These calculated values have been blurred a little, so none is exact.

With exchange and correlation described by approximate HSE06 hybrid DFT, the pair binding energy (energy released on pairing) for Fermi level in the middle of the gap for the complex formed by a substitutional C impurity at the O site and a substitutional Zr impurity at the Si site (C_{O}–Zr_{Si}) in alpha-quartz SiO2 (P3221) is -0.14 eV.
If you need the metastable (4+/3+) level's depth below the conduction band minimum for the complex formed by a substitutional Al impurity at the Zr site and a substitutional C impurity at the O site (Al_{Zr}–C_{O}) in monoclinic ZrO2 (P21/c), approximate HSE06 hybrid DFT gives about 3.93 eV.
Modelling Be_{i} migration in orthorhombic Si2N2O (Cmc21, q=+2) with approximate r2SCAN meta-GGA, one finds that the three-dimensional diffusion barrier (upper limit) is about 4.5 eV.
Q: What is the approximate r2SCAN meta-GGA solute partitioning energy from germanium into Si0.5Ge0.5 for Ga in place of Ge or Si at the interface of Si0.5Ge0.5 on Ge(001) (1.55×10¹⁴ per cm²) (remark: the alloy is an ordered stand-in)? A: about 0.3 eV.
We report the approximate HSE06 hybrid DFT pair binding energy (energy released on pairing) for neutral pair from neutral constituents for the complex formed by a substitutional Nb impurity at the Mo site and a S monovacancy (Nb_{Mo}–V_{S}) in 2H-MoS2 (P63/mmc) as 0.38 eV.
